# Machine-learning estimates (not first-principles results)

1. amorphous Se₀.₆Te₀.₁₈As₀.₁Sb₀.₀₇Ge₀.₀₅: an ML model of a learned potential density ρ 4.68 g/cm³
2. orthorhombic ZrPtGe(100)/half-Heusler LiAlSi(100) interface: ML-r2SCAN+rVV10 (remark: this method failed a lab check) W_sep 3.26 J/m2
3. CsF₅ (space group R3, No. 146): ML-r2SCAN and HSE06 high-frequency dielectric constant 2.36
4. Sm₂ReO₅ (space group I4/m, No. 87): ML-DD-r2SCANH with spin-orbit coupling (remark: 4f levels left out) estimated energy band gap 2.50 eV
5. La₃Au₃Bi₄ (space group I-43d, No. 220), La(Au) center: ML-r2SCAN+rVV10 with HSE06 band edges (remark: further charges may be stable) E(1+/0) - E_VBM 0.65 eV
6. Ho₃GaS₆ (space group Cmc2₁, No. 36): ML-DFT (r2SCAN) isotopically pure average lattice thermal conductivity at room temperature (r2SCAN, BTE) 3.4 W/mK
7. Dy₃NS₃ (001) surface (space group Pnma, No. 62): ML-r2SCAN+rVV10 surface energy σ 0.72 J/m2
8. amorphous Al₀.₆₈Li₀.₃₂O₁.₁₈: ML-r2SCAN+rVV10 (remark: a learned potential made the glass) density ρ 2.74 g/cm³
9. In₄Rh₃Pt₉ (space group P4/mmm, No. 123): ML-DFT (r2SCAN) estimated energy band gap 0.00 eV
10. NaBa₂GaSe₄ (space group Pnma, No. 62): ML-r2SCAN+rVV10 hole effective mass m_h* 1.06 m_e
11. WMnFeB₄ (space group Imm2, No. 44): ML-DFT (r2SCAN) intraband plasma frequency 3.31 eV
12. La₄Cu₆MnS₁₀ (space group P-1, No. 2): ML-hybrid DFT (HSE06) estimated energy band gap 2.51 eV
13. FeBi₂ (space group I4/mcm, No. 140): ML-DFT (r2SCAN) (remark: without LO-TO splitting) top zone-centre optical mode 184 cm⁻¹
14. CaLaPd₄In₂ (space group P-6m2, No. 187): ML-DFT (r2SCAN) formation energy per atom -0.78 eV/atom
15. Dy₂Mg₃ZnPd₆ (space group Fddd, No. 70): ML-DFT (r2SCAN) bulk resistivity at room temperature 16.4 μΩ-cm
16. CuIn3 (space group Pmm2), neutral Cu vacancy, Cu-rich: ML-DFT (r2SCAN) defect formation energy 0.02 eV
17. tetragonal Mn₂Au(001) deposited on cubic MgRh₂O₄(100): ML-r2SCAN+rVV10 with HSE06 band edges (remark: this method failed a lab check) Schottky barrier Φ_n 1.81 eV
18. rock salt-type BaO(001)/TiAl(101) interface: ML-r2SCAN+rVV10 with HSE06 band edges Schottky barrier Φ_n 0.10 eV
19. NaLiMgMnF₆ (space group P2₁, No. 4): ML-r2SCAN+U shear modulus G 36.3 GPa
20. AlAs₀.₃₁₂₅Sb₀.₆₈₇₅/In₀.₅Al₀.₄₃₇₅Ga₀.₀₆₂₅As heterojunction, coherently strained to (001)-oriented Al₀.₈₁₂₅Ga₀.₁₈₇₅Sb: ML-HSE06+SOC (remark: this method failed a lab check) band offset VBM(AlAs₀.₃₁₂₅Sb₀.₆₈₇₅) − VBM(In₀.₅Al₀.₄₃₇₅Ga₀.₀₆₂₅As) 0.14 eV
21. In0.5Ga0.5As/In0.3125Al0.125Ga0.5625P on In0.5Ga0.5P(001): ML-HSE06+SOC (remark: this method failed a lab check) band offset VBM(In₀.₅Ga₀.₅As) − VBM(In₀.₃₁₂₅Al₀.₁₂₅Ga₀.₅₆₂₅P) 0.64 eV
22. CsAgCaCl₄ (space group P2₁/m, No. 11): ML-r2SCAN+rVV10 effective mass of electrons 0.50 m_e
23. magnesium metavanadate (space group C2/m, No. 12), Hᵢ center: ML-DD-RSH-CAM (remark: further charges may be stable) E(1+/0) - E_VBM 2.33 eV
24. Na₈Sc₄Bi₃SbTe₁₆ (space group P-1, No. 2): ML-r2SCAN+rVV10 effective mass of electrons 0.73 m_e